Estimates for ideal, clean interfaces

compound  theory  work of separation W_sep [J/m2]
Zn(0001) [P6₃/mmc]/Nb₃Si(100) [P4₂/n]  ML-r2SCAN+rVV10  3.05
BaTiO₃(110) [P4mm]/ThO₂(110) [Fm3̄m]  ML-r2SCAN+rVV10  1.47